Task: estimate the ML-r2SCAN+rVV10 result for orthorhombic Y4C5(110) on top of body-centered cubic V(110).
Answer: Φ(Y4C5) − Φ(V) -1.29 eV